Estimates only: a machine-learned model predicted what each named method would give, and no value below is a calculation or measurement. Some random noise has been added.

Here the work of adhesion (energy per area to part the interface into relaxed surfaces, leaving the impurity where the energy is lower) for the Pb(111)/YF3(111) (β-YF3 structure) interface after the addition of Cl at 0.18 monolayer coverage (remark: not checked against measurements) is given by ML-r2SCAN as 0.2 J/m².
For bulk 2H-WS2 with interstitial W sitting right next to a single Ti interstitial, the ML-HSE06 neutral-state binding energy is 0.7 eV.
With ML-HSE06, the trap binding energy (last interstitial only, all species neutral, positive if trapped) for the Co_i defect added to a cluster of four N substituted next to a vacancy in Ge is 0.3 eV.
Estimated binding energy (energy released when two neutral defects form a neutral pair) for one Zn atom in place of a host Ga atom with the Ru_i defect as its nearest neighbour in GaP (F-43m) (ML-HSE06): about 2.4 eV.
If you need the neutral complex binding energy for the Co_i defect and a single As atom replacing Ca side by side in CaF2 (Fm-3m), ML-HSE06 gives 2.8 eV.
The binding energy (neutral pair relative to its separate neutral parts, positive if bound) that ML-HSE06 assigns to one Cl atom in an interstitial position with the Pd-on-Zn substitution as its nearest neighbour in zinc-blende ZnS is 3.7 eV.
The ML-r2SCAN number for the bulk-to-interface transfer energy (dopant energy at the best interface site minus that in the semiconductor) of Ta at an interstitial site at the NbGa3 (relaxed from COD 8107412)/SiGe(001) interface (remark: an idealized interface) is -2.6 eV.
In the case of a single Au interstitial and an extra Na atom between lattice sites on neighbouring sites in SiGe (F-43m), the pair binding energy (neutral charge states, negative if unbound) from ML-HSE06 is 1.31 eV.
Note that the ML-HSE06 binding energy (drop in energy from two distant neutral defects to one neutral pair) for the nearest-neighbour configuration of the Ti monovacancy and the Si-on-Ti substitution in rutile TiO2 is 0.4 eV.
The short answer is that the ML-r2SCAN bulk-to-interface segregation energy for the Zr5Ge3/SiGe(001) heterointerface hosting substitutional B on the Si site (remark: an idealized interface) is -1.1 eV.
If ML-r2SCAN+rVV10 is used for the Cr(110)/Ti-ended Ti5Si3(0001) (Mn5Si3 structure) interface after the addition of H at 0.18 monolayer coverage (remark: this method has passed no lab check, and failed one on pairs that react), the resulting relaxed work of separation is 2.5 J/m².
Within ML-r2SCAN, the segregation energy per atom (most stable interface position minus a position inside the semiconductor) for P at a site normally held by Si at the junction of amorphous Y2O3 and Si(001) (remark: an idealized interface; a learned potential made the glass) comes to -0.67 eV.
Next is an overlayer of Cr(110) on baddeleyite-type ZrO2(111) with an amount of N equivalent to 0.12 ML at the buried interface (remark: not checked against measurements), where ML-r2SCAN puts the relaxed work of separation (impurity left on the energetically preferred surface) at 1.42 J/m2.
The short answer is that the ML-r2SCAN segregation energy (minimum dopant energy over interface sites minus its energy within the semiconductor) for one C atom in place of a host Ge atom at the interface between Gd3Si5 and Ge(111) (remark: an idealized interface) is -1.0 eV.
For Pd at an interstitial site at the plane of contact between PdSn3 and Si(110) (remark: an idealized interface), the segregation energy (negative when the best interface site is more stable than a site inside the semiconductor) at the ML-r2SCAN level of theory is -2.1 eV.
The ML-r2SCAN value of the interface segregation energy for an extra Cr atom between lattice sites at the interface of Mo3Si (A15) on Si(110) (remark: an idealized interface) is -2.5 eV.
